Output of a DFT surrogate for known or invented materials (not calculations)

Within ML-DFT-r2SCAN, SrZnSe2 (C2/m) is found to have an electronic part of the relative permittivity at the r²SCAN level of 5.52.
Within ML-DFT-HSE06, NiAl2Sb2(ClO4)6 (R-3) is found to have a high-frequency relative permittivity of 2.80.
MnGaFe2As4O16 (P6_3mc) was studied in ML-r²SCAN+U and HSE06, where its high-frequency relative permittivity equals 3.57.
Within ML-DFT-r2SCAN, Mg2TaN3 (C2/c) is found to have a high-frequency relative permittivity of 5.93.